Machine-learning estimates for real and hypothetical materials (not calculations)

Formula, Symmetry, Method, Remark, Predicted band gap [eV]
Co2Ge2TeS3, R3, ML-GW (G₀W₀@HSE06), -, 0.9
CaNaF3, R3m, ML-HSE06 hybrid DFT, -, 8.4
CrGeTe3, P21/m, ML-HSE06 hybrid DFT, -, 0.0
Ag2CuPSe4, I-4, ML-GW (G₀W₀@r²SCAN), -, 1.0
Sr3Te2Br2, R-3m, ML-HSE06 hybrid DFT, -, 3.1
AcInTe2, P-1, ML-HSE06 hybrid DFT, -, 1.2
MgSb2H4F16, P-1, ML-HSE06 hybrid DFT, -, 7.6
SrScRh4, C2, ML-HSE06 hybrid DFT, -, 0.0
Ga3AlTi3Te3O21, R3, ML-HSE06 hybrid DFT, -, 4.0
PdNi8V2, P-1, ML-HSE06 hybrid DFT, -, 0.0
RhNiLaGe2, I-4m2, ML-HSE06 hybrid DFT, -, 0.0
Sn2PtFeNb2, I-42d, ML-HSE06 hybrid DFT, -, 1.2
Y3RhPt2, Pmna, ML-HSE06 hybrid DFT, -, 0.0
BaIn2C2, I4/mcm, ML-HSE06 hybrid DFT, -, 0.0
SnInAu, F-43m, ML-HSE06 hybrid DFT, -, 0.0
Na2WO6Te, P21/m, ML-HSE06 hybrid DFT, -, 4.6
PmTiSbO6, P312, ML-HSE06 hybrid DFT, 4f levels left out, 4.6
Al8Ge2TeAs4Se, I-4, ML-GW (G₀W₀@r²SCAN), -, 2.1
NiP2O6, P42/mnm, ML-HSE06 hybrid DFT, -, 5.3
Rb6SiO5, Cm, an ML model of an optimally tuned hybrid, -, 4.5
FeGeF7, Pnna, ML-HSE06 hybrid DFT, -, 5.1
ZrBiO3Br, C2/m, ML-HSE06 hybrid DFT, -, 4.0
Ta3Re2B2, Cmmm, ML-HSE06 hybrid DFT, -, 0.0
YBiNi2O6, R3, ML-HSE06 hybrid DFT, -, 2.2
AuCu9Sc4Li3C2S25, P1, ML-HSE06 hybrid DFT, -, 0.1
Al2Sc4O9, P3221, ML-HSE06 hybrid DFT, -, 6.0
RbIn6SbAs4Te2, P-4m2, ML-HSE06 hybrid DFT, -, 0.5
Dy14In2O23(O2), P1, ML-HSE06 hybrid DFT, 4f levels left out, 4.6
Sn3Al4EuFr4F24, Immm, ML-HSE06 hybrid DFT, -, 2.0
Cs2TlBr5, Pnma, ML-HSE06 hybrid DFT, -, 2.1
AgRbSiS3, P21/c, ML-HSE06 hybrid DFT, -, 3.5
IrLaSbO6, P312, ML-GW (G₀W₀@r²SCAN), -, 1.4